Surrogate-model predictions for real and hypothetical materials (not calculations)

compound	symmetry	method	remark	gap slope with pressure [meV/GPa]
Rb$_2$KCoF$_6$	Immm	ML-r²SCAN+U	-	-2
Be$_3$ZnSi$_3$P$_{10}$	I-42d	ML-DFT-r2SCAN	-	-8
ordered Cs$_{0.5}$Na$_{0.5}$Li$_3$SiO$_4$	C2/m	ML-DFT-r2SCAN	-	95
SrF4	C2/m	ML-DFT-r2SCAN	-	-21
NaHgF$_3$	Pnma	ML-r²SCAN+rVV10	-	-14
RbBaCrH$_6$	F-43m	ML-DFT-r2SCAN	-	1
CdNiF4	I4/mcm	ML-r²SCAN+U	-	20
Ca3Th3PbS11	Pnma	ML-DFT-r2SCAN	-	-4
V2Sb3P6AuO29	P-42m	ML-DFT-r2SCAN	-	39
OsN$_2$F$_5$	P2$_1$2$_1$2	ML-r²SCAN+U+rVV10	-	-10
CoMnV$_4$O$_{12}$	C2	ML-r²SCAN+U	-	-37
Ti$_6$NbP$_5$O$_{25}$	I-42d	ML-DFT-r2SCAN	-	-6
YBiHf$_2$O$_7$	Imma	ML-DFT-r2SCAN	-	0
PbCuAsS3	Pmn21	ML-DFT-r2SCAN	-	-11
Rb$_2$NaPbF$_6$	I4/m	ML-DFT-r2SCAN	-	-12
SrCaLaBiO$_6$	Pc	ML-DFT-r2SCAN	-	46
YLi3S3	R-3	ML-DFT-r2SCAN	-	-25
BaMg$_3$TiSi$_3$O$_{12}$	P2$_1$2$_1$2$_1$	ML-r²SCAN+rVV10	-	16
C$_4$H$_{12}$YO$_9$	Cc	ML-r²SCAN+U+rVV10	-	-24
Ba$_4$Nd$_2$Sc$_2$Zn$_9$O$_{19}$	C222$_1$	ML-DFT-r2SCAN	4f levels left out	18
La$_3$Th$_3$PaO$_{13}$	R-3	ML-DFT-r2SCAN	-	3
BaIrSeO$_6$	P312	ML-DFT-r2SCAN	-	-3
Sc$_3$S$_3$(PS$_4$)	R3m	ML-DFT-r2SCAN	-	-3
C5H8Pt4O4	Cc	ML-r²SCAN+rVV10	-	-90